| Formula | Symmetry | Method | Theoretical minimum κL [W/(m·K)] |
|---|---|---|---|
| Ba10Ca5In4Ga2As18 | P4/mmm | ML-r2SCAN+rVV10 | 0.50 |
| Ca2Fe3CoTe6O18 | C2, #5 | ML-r2SCAN+U | 0.83 |